Approximate values from a learned model for possibly hypothetical materials (not calculations):

Crystal, Space group, System, Method, Remark, Result
RbY(SeO3)Cl2, "P-1, No. 2", -, ML-r2SCAN meta-GGA, -, effective mass of a hole (m*_h) 9.5 m_0
Na5InS4, "P2_1/m, No. 11", antisite S on the In sublattice, ML-DD-RSH-CAM, further charges may be stable, E(+/0) - E_VBM 1.70 eV